Estimates for ideal, clean interfaces

Q: What does ML-r2SCAN+rVV10 give for Co2Al9(001) (P21/c) on Ti2AlN(0001) (P63/mmc)?
A: The W_sep is 4.22 J/m2.